At the ML-DFT (r2SCAN) level, orthorhombic Au5Al2Bi [Immm] shows an interband imaginary permittivity ε″ at 1.25 eV of 40.